Estimates for ideal, clean interfaces

Formula & Functional & Remark & Interface separation energy [J m-2] \\
\hline
R-3m B6As(10-11) on Fm-3m Li2Se(110) & ML-estimated r2SCAN+rVV10 & - & 1.21 \\
orthorhombic Ru$_{4}$Si$_{3}$(001) grown on tetragonal LaSF(101) & ML-estimated r2SCAN+rVV10 & this method failed a lab check: work of separation & 1.4 \\
Fm-3m NbN(100) on Fm-3m Co(110) & ML-estimated r2SCAN+rVV10 & - & 2.53 \\
Pm-3m YbPd(111) on R-3m CaGa2As2(10-14) & ML-estimated r2SCAN+rVV10 & this method failed a lab check: work of separation & 1.77 \\